Estimated by a model fitted to DFT

β-Ga2O3, nearest-neighbour configuration of a single Li atom replacing Ga and the Te_O substitutional defect / surrogate HSE06 (remark: shallow levels aren't counted) / location of ε(-1/-2) above the valence band edge 2.82 eV
α-Al2O3, Hf_Al-N_i pair / ML-predicted HSE06 (remark: shallow levels aren't counted) / ε(-1/-2) − E_V 7.62 eV
α-quartz SiO2, substitutional Sn on the Si site and Y at a site normally held by Si on neighbouring sites / estimated HSE06 / energy released by the reaction Sn_Si(0) + Y_Si(-1) → Sn_Si–Y_Si(-1) -0.08 eV
SiGe, ordered as zinc blende (the real alloy is random), Sn occupying one Ge site and the Pt-on-Ge substitution on neighbouring sites / ML-predicted HSE06 (remark: shallow levels aren't counted) / energy of the -1/-2 transition above the valence band top 1.07 eV
wurtzite AlN (P63mc), vacant N site adjacent to As occupying one N site / ML-predicted HSE06 / binding energy (attraction positive) for As_N(0) + v_N(+1) → As_N–v_N(+1) 0.6 eV
LiTaO3, +1 state of Bi_int, rhombohedral / ML-predicted HSE06 / diffusion barrier 1.2 eV
BN (F-43m), Hf_B substitution next to Nb in place of one B atom / ML-predicted HSE06 (remark: shallow levels aren't counted) / E_C − ε(-1/-2) 0.08 eV
monoclinic ZrO2 (P21/c), complex of W occupying one Zr site and the Mg_Zr substitutional defect at nearest-neighbour separation / ML-predicted HSE06 / binding energy at E_F = the host's own trapped hole's level -0.22 eV
Si (Fd-3m), Mn_Si–V_Si complex carrying total charge -2, diamond-cubic / ML-estimated r2SCAN / kinetic barrier to long-range diffusion 1.53 eV
monoclinic HfO2 (P21/c), lanthanum on the hafnium site paired with a missing hafnium atom / ML-HSE06 (remark: shallow levels aren't counted) / (-1/-3) level measured from the valence band maximum 2.14 eV
ZnO (P63mc), Co on interstitial sites, q = +1, wurtzite / surrogate r2SCAN / migration enthalpy 0.81 eV
4H-SiC, Ti on Si's site next to interstitial Cu / ML-estimated HSE06 (remark: shallow levels aren't counted) / transition level above valence band (0/-1) 2.67 eV